Estimates, from a fitted model

# ML-estimated fundamental band gap [eV]; ML-estimated bulk modulus [GPa]
Ba4Eu2SnBi4Se15 | 0.91 38
Gd₂MnOP₂S₆ | 2.34 59
AgGaSe₈Si₃ | 2.52 34
LiGa₀.₆₅In₀.₃₅Te₂ | 1.82 30
Zn₀.₉₄Ca₀.₀₆O | 3.27 130
As₂ErO₈Sb | 3.94 75
BiNaNdP₂Se₈ | 1.49 32
K₀.₉Cu₀.₁HoW₂S₈ | 1.73 30
F₆PdTl₂ (P3̄m1, no. 164) | 2.36 31
LaMg0.32Cr0.68O3 | 2.60 160
Br₂CaGe₂S₂ | 2.21 24
Sn0.3Si0.7 | 0.77 76
Ga₆PtSe₁₀ | 1.98 43
Cl₃EuRb | 3.05 23
Cs₄Hg₆Na₄S₁₂Si | 2.54 24
GaNa₅Se₄ | 2.80 26